Every entry in this file is a machine-learned estimate of what the listed functional would return, not a calculated or measured result. Some random noise has been added.

Note on Ta(110) deposited over a sheet density of 1.3e15 nitrogen atoms per cm² on C-terminated Ti₃AlC(111) (antiperovskite structure) (remark: this method has passed no lab check, and failed one on pairs that react): impurity-modified work of separation with surrogate r2SCAN+rVV10 is 3.74 J/m2.
Going by surrogate DFT-r2SCAN, the dopant segregation energy for gallium occupying one Si site at an interface site in the YIn₃/Si(001) stack (remark: an idealized interface) should be about -1.65 eV.
At the surrogate DFT-HSE06 level, the pairing energy (neutral pair from neutral constituents, positive means attraction) for a Ga–Y defect pair (GaZr–YHf) in HfZrO4 (Pc, atomically ordered alloy) is 0.71 eV.
The short answer is that the surrogate DFT-r2SCAN interface segregation energy for a substitutional beryllium atom located at the SiGe(110)/Y₃Si₅ boundary (remark: an idealized interface) is -1.7 eV.
Modelling the Pt(001)-on-HfSiO₄(100) (zircon structure) interface carrying sulfur at 0.93 monolayer coverage (remark: not checked against measurements) with surrogate DFT-r2SCAN, one finds that the separation energy per unit area (after relaxation, impurity kept on the side that minimizes the energy) is 0.0 J/m2.
Surrogate DFT-HSE06 puts the complex binding energy for neutral pair from neutral constituents (> 0 is attractive) for the complex formed by a vacant O site and a Sb atom occupying an In lattice site (VO–SbIn) in cubic indium(III) oxide at 0.56 eV.
The surrogate DFT-r2SCAN functional places the best-site segregation energy for PtGe on Si(111) with the Zn_Si substitutional defect at the interface (remark: an idealized interface) at -1.6 eV.
Note on Ba on Ca's site next to interstitial Au in CaF2 (Fm-3m): E_bind for neutral pair from neutral constituents (isolated defects minus complex) with surrogate DFT-HSE06 is 0.6 eV.
Surrogate DFT-r2SCAN interface segregation energy (referenced to the dopant inside the semiconductor, negative if the best interface site attracts it) for an interstitial zinc atom in the interfacial region of TaB₂/Si(001) (remark: an idealized interface): about -2.38 eV.
The surrogate r2SCAN+rVV10 data give the interfacial work of separation for the Pt(111)/TiSi-terminated Ti₅Si₃(0001) (Mn5Si3 structure) stack with 4.2 boron atoms per square nanometre between the layers (remark: this method has passed no lab check, and failed one on pairs that react) as about 4.1 J/m2.
With the surrogate DFT-HSE06 functional, the pairing energy (neutral defects, energy cost of separating the pair) for the F_O–B_i pair in α-stannous oxide works out to 0.01 eV.
In the surrogate DFT-r2SCAN description of the Pb(111)/Hf-terminated HfB₂(0001) (aluminium diboride structure) interface after the addition of oxygen at an areal density of 7.8 nm^-2 (remark: not checked against measurements), the relaxed work of adhesion is 0.5 J/m2.
Q: What is the surrogate DFT-HSE06 binding energy (positive if they attract) (between neutral defects) for N on O's site next to interstitial Fe in α-Al2O3 (R-3c)? A: about 5.3 eV.
Note on a pair made of substitutional Se on the Ge site and substitutional Ru on the Ge site in zinc-blende Si0.5Ge0.5 (an ordered alloy): E_bind (neutral defects, isolated defects minus complex) with surrogate DFT-HSE06 is 1.6 eV.
The entry for Si containing hydrogen at an interstitial site attached to a vacancy whose nearest neighbours include one P records the surrogate DFT-HSE06 trapping energy (energy released when the neutral cluster binds one more neutral interstitial) as about 2.9 eV.
What does surrogate DFT-r2SCAN give for the relaxed film-substrate work of separation of the Nb(110)/GaN(101̄0) (wurtzite structure) interface with 2.3 atoms/nm² of chlorine (remark: not checked against measurements)? 1.3 J/m2.
